Estimated by a model fitted to DFT

4H-SiC, defect pair of tin incorporated on the silicon sublattice and a vanadium interstitial
functional: ML-predicted HSE06
binding energy for Sn<sub>Si</sub><sup>×</sup> + vanadium<sub>i</sub><sup>•</sup> -> (Sn<sub>Si</sub>-vanadium<sub>i</sub>)<sup>•</sup> (energy released on pairing): 0.21 eV

diamond (C), defect pair of aluminum at a substitutional site and an iron interstitial
functional: ML-HSE06
remark: shallow levels aren't counted
donor ionization energy (+/0): 3.22 eV

zinc-blende SiGe, defect pair of the silicon vacancy and interstitial germanium, ordered alloy
functional: ML-predicted HSE06
remark: shallow levels aren't counted
(+/0) level relative to the valence band maximum: 0.24 eV

anatase TiO<sub>2</sub> [I4<sub>1</sub>/amd], defect pair of scandium incorporated on the titanium sublattice and tin incorporated on the titanium sublattice
functional: surrogate HSE06
binding energy for Sc<sub>Ti</sub>′ + Sn<sub>Ti</sub><sup>×</sup> -> (Sc<sub>Ti</sub>-Sn<sub>Ti</sub>)′ (energy released on pairing): -0.04 eV

diamond cubic Si [Fd-3m], defect pair of antimony at a substitutional site and a vanadium interstitial
functional: surrogate HSE06
binding energy for Sb<sub>Si</sub><sup>•</sup> + vanadium<sub>i</sub><sup>•</sup> -> (Sb<sub>Si</sub>-vanadium<sub>i</sub>)<sup>••</sup> (energy released on pairing): -0.2 eV

beta-Si<sub>3</sub>N<sub>4</sub>, defect pair of gallium incorporated on the nitrogen sublattice and the nitrogen vacancy
functional: ML-estimated HSE06
remark: shallow levels aren't counted
(+/0) level relative to the valence band maximum: 2.29 eV

rhombohedral LaAlO<sub>3</sub>, defect pair of tungsten incorporated on the lanthanum sublattice and a lithium interstitial
functional: ML-predicted HSE06
binding energy for W<sub>La</sub><sup>••</sup> + Li<sub>i</sub><sup>•</sup> -> (W<sub>La</sub>-Li<sub>i</sub>)<sup>•••</sup> (energy released on pairing): 0.11 eV

α-quartz SiO2 [P3221], Na on Si's site next to Re on Si's site
functional: estimated HSE06
remark: shallow levels aren't counted
(2-/3-) level relative to the valence band maximum: 6.8 eV

garnet Y<sub>3</sub>Al<sub>5</sub>O<sub>12</sub>, palladium interstitial migration, neutral charge state
functional: ML-predicted HSE06
migration barrier: 0.54 eV

Al2O3 [C2/m], Sr migration by the vacancy mechanism, θ-phase, on Al's site, paired with a vacancy of Al, charge -4
functional: ML-r2SCAN
migration barrier: 2.98 eV

HfZrO<sub>4</sub> [Pc], defect pair of calcium incorporated on the zirconium sublattice and magnesium incorporated on the zirconium sublattice, ordered alloy
functional: ML-predicted HSE06
binding energy for Ca<sub>Zr</sub><sup>×</sup> + Mg<sub>Zr</sub>′′ -> (Ca<sub>Zr</sub>-Mg<sub>Zr</sub>)′′ (energy released on pairing): 0.86 eV

zircon (ZrSiO<sub>4</sub>), defect pair of a copper interstitial and interstitial oxygen
functional: ML-estimated HSE06
binding energy for E<sub>F</sub> = E<sub>v</sub> + E<sub>g</sub>/2 (energy released on pairing): 1.25 eV